## copper (Cu) in Im-3m, #229, dilute Ga solute
ML-DFT (r2SCAN) results
heat of solution from its element: -0.44 eV